Machine-learning estimates, not calculations

compound & symmetry & system & method & result \\
\hline
TaC & Fm-3m & interstitial F atom, rock-salt & ML-r2SCAN & long-range migration barrier 1.34 eV \\
C & Fd-3m & -1 state of Ga_C with a neighbouring V_C, diamond-cubic & surrogate HSE06 & rate-limiting migration barrier 9.31 eV \\
ZnSe & F-43m & lanthanum migration by the interstitial mechanism, zinc-blende, charge +3 & ML-r2SCAN & rate-limiting migration barrier 1.33 eV \\
germanium & - & interstitially diffusing Si carrying total charge 0 & surrogate r2SCAN & migration barrier 0.67 eV \\
Al2O3 & - & Sb in interstitial configuration [+1], θ-phase & estimated r2SCAN & kinetic barrier to long-range diffusion 0.49 eV \\
AlN & P63mc & Na on Al moving with a neighbouring V_Al carrying total charge -5, wurtzite & surrogate r2SCAN & rate-limiting migration barrier 2.53 eV \\
CdTe & F-43m & Zr migration by the vacancy mechanism, zinc-blende, on Cd's site, paired with a vacancy of Cd, charge -2 & ML-r2SCAN & migration barrier 1.57 eV \\
GaSb & F-43m & La migration by the interstitial mechanism, zinc-blende, charge +1 & ML-r2SCAN & energy barrier for diffusion (excluding formation) 1.26 eV \\
ZnO & - & I(O) diffusing via V(O) in charge state +1, wurtzite & ML-estimated r2SCAN & migration barrier 2.83 eV \\
In2O3 & Ia-3 & Si migration by the interstitial mechanism, bixbyite, charge 0 & ML-predicted HSE06 & migration enthalpy 1.64 eV \\
BAs & - & +1 state of Li substituting B and migrating via a B vacancy, zinc-blende & surrogate r2SCAN & migration barrier 3.2 eV \\
SiO2 & P3221 & interstitial Au atom with charge +3, α-quartz & estimated HSE06 & diffusion barrier 0.63 eV \\